# A fitted model's guesses for possibly hypothetical materials

With ML-r²SCAN+U+rVV10, we obtain for barium hexafluoropalladate (BaPdF6) (R-3m) an electron effective mass m* of 2.50 mₑ. With ML-r²SCAN with hybrid band edges, we obtain for the Si3Ge–a-Si0.7Ta0.3O2.15 interface (remark: a learned potential made the glass; this method failed a lab check) a CBO (Si0.7Ta0.3O2.15 minus Si3Ge) of 1.75 eV. Calculations on CaYAuN2Se (Cmcm) with ML-r²SCAN+rVV10 yield a modulus of rigidity (G) of 39.4 GPa. With ML-DFT-r2SCAN, we obtain for La1 Ni5 Zn7 (Imm2) a bulk modulus K of 122 GPa. With ML-r²SCAN and HSE06, we obtain for BaCuS2(S2) (P-1) an ion-clamped dielectric constant of 5.92. Calculations on As6 Cu1 Rh1 (P3m1) with ML-HSE06 with spin-orbit coupling yield an estimated band gap Eg of 0.03 eV. With ML-DFT-r2SCAN, we obtain for Ga5 Pd2 Ta2 Zr2 (C2/m) an estimated band gap Eg of 0.00 eV. Calculations on Ba1 O8 Rb3 (C2/m) with ML-r²SCANh yield an E_f of -1.15 eV atom⁻¹. With ML-r²SCAN+rVV10, we obtain for amorphous SiO2-HfO2-ZrO2 (29 mol% HfO2 and 11 mol% ZrO2, balance SiO2) (remark: a learned potential made the glass) a mass per unit volume of 4.39 g/cm^3. Calculations on La4 Ni1 O18 Si5 (P1) with ML-DFT-r2SCAN yield an electron effective mass m* of 14.0 mₑ. With ML-DFT-HSE06, we obtain for amorphous Si51S41As8 (remark: a learned potential made the glass) an estimated E_gap (excl. tail states) of 2.50 eV. Calculations on Cu1 Li1 O2 (Fd-3m) with ML-DFT-r2SCAN yield an electron effective mass m* of 1.11 mₑ. Calculations on Cs2 O10 Sr2 Ti1 V2 (Fmm2) with ML-DFT-r2SCAN yield an E_f of -2.91 eV atom⁻¹. With ML-r²SCAN, quasi-harmonic to first order, we obtain for CaPt3O6 (Immm) a r2SCAN-calculated average linear thermal expansivity at T = 300 K of 6.7 ×10⁻⁶ K⁻¹. With ML-r²SCAN, from the Fermi surface, we obtain for C2 N1 Ta4 (R-3m) an average plasma frequency of 4.65 eV. With ML-DFT-r2SCAN, we obtain for K1 Na2 O4 P1 (I-42m) a bulk modulus K of 55 GPa. With ML-r²SCAN+rVV10, we obtain for Pmmn TaNi3(010) on P63/mmc YSF(0001) (remark: this method failed a lab check) a work of separation of 1.36 J m⁻². With ML-r²SCAN+U, we obtain for Co1 Li3 Mn2 O12 P3 (Fmm2) (remark: without LO-TO splitting) a highest optical phonon frequency at Γ of 1122 cm-1. Calculations on the amorphous SiO2/HfO2 interface modified by an oxide layer of 50 at.% Be and 50 at.% La on a cation basis with ML-DFT-r2SCAN (remark: a learned potential made the glass; this method failed a lab check; the HfO2 is largely crystalline) yield a threshold voltage shift of -0.354 V. Calculations on As2 Bi1 S8 Sc3 (P21/m) with ML-DFT-HSE06 yield an estimated band gap Eg of 1.42 eV. Calculations on I-4 ZnIn2Se4(100) on F-43m ZnS(110) with ML-r²SCAN+rVV10 (remark: this method failed a lab check) yield a work of separation of 0.24 J m⁻². Calculations on the (101) surface of ScVO3 (Pnma) with ML-DFT-r2SCAN yield an ionization energy of 3.67 eV. Calculations on O and Ti on each other's sites in TiO2 (P41212) (charge: 0) with ML-DFT-r2SCAN yield a formation energy of a pair of neighbouring anti-site defects of 10.10 eV. Calculations on In1 Li1 Pt1 (P-6m2) with ML-DFT-r2SCAN yield a modulus of rigidity (G) of 25.4 GPa.